Estimated by a model fitted to DFT

When the AgMg(110)–rutile-structured RuO$_2$(100) interface is calculated with ML-estimated r2SCAN+rVV10 (remark: this method has passed no lab check, and failed one on pairs that react), the work of separation W$_{sep}$ is 2.55 J/m². We ran ML-estimated r2SCAN+rVV10 on Pt$_2$Si(100) deposited on Ta$_2$C(01$\bar{1}$1) and found that its work of separation W$_{sep}$ is 3.52 J/m². When Fd-3m LiGa(111) on I41/amd Sn(101) is calculated with ML-estimated r2SCAN+rVV10, the work of separation W$_{sep}$ is 1.12 J/m². When PtSe$_2$(0001) deposited on Hf$_2$Si(101) is calculated with ML-estimated r2SCAN+rVV10, the work of separation W$_{sep}$ is 1.8 J/m². When Im-3m Cr(100) on Pmmn Cu3Al(021) is calculated with ML-estimated r2SCAN+rVV10, the work of separation W$_{sep}$ is 2.74 J/m². We ran ML-estimated r2SCAN+rVV10 on Cu$_6$Sn$_5$(100) deposited on MgWO$_4$(110) (remark: this method failed a lab check: work of separation) and found that its work of separation W$_{sep}$ is 0.58 J/m². When V$_3$Sb(110) deposited on Sr$_4$As$_2$O(001) is calculated with ML-estimated r2SCAN+rVV10 (remark: this method failed a lab check: work of separation), the work of separation W$_{sep}$ is 1.79 J/m². When Nb$_3$Si(110) deposited on V$_5$Si$_3$(101) is calculated with ML-estimated r2SCAN+rVV10, the work of separation W$_{sep}$ is 4.88 J/m². When TiSi(110) deposited on AgInTe$_2$(110) is calculated with ML-estimated r2SCAN+rVV10 (remark: this method failed a lab check: work of separation), the work of separation W$_{sep}$ is 1.19 J/m². We ran ML-estimated r2SCAN+rVV10 on the Pb(111)–litharge-structured SnO(001) interface (remark: this method failed a lab check: a work of adhesion's change between two substrates) and found that its work of separation W$_{sep}$ is 0.37 J/m². We ran ML-estimated r2SCAN+rVV10 on Cu$_3$Al(100) deposited on NbB(001) and found that its work of separation W$_{sep}$ is 3.58 J/m². When R-3m Y2C(10-14) on Pm-3m NiAl(110) is calculated with ML-estimated r2SCAN+rVV10, the work of separation W$_{sep}$ is 2.24 J/m². We ran ML-estimated r2SCAN+rVV10 on Pb(100) deposited on TaB(111) and found that its work of separation W$_{sep}$ is 1.93 J/m². We ran ML-estimated r2SCAN+rVV10 on Ir$_2$P(100) deposited on ScPO$_4$(110) (remark: this method failed a lab check: work of separation) and found that its work of separation W$_{sep}$ is 1.02 J/m². We ran ML-estimated r2SCAN+rVV10 on Fm-3m Cu(110) on P63/mmc Os(10-10) and found that its work of separation W$_{sep}$ is 3.96 J/m². When HoTl(110) deposited on SmSF(001) is calculated with ML-estimated r2SCAN+rVV10 (remark: this method failed a lab check: work of separation), the work of separation W$_{sep}$ is 1.52 J/m².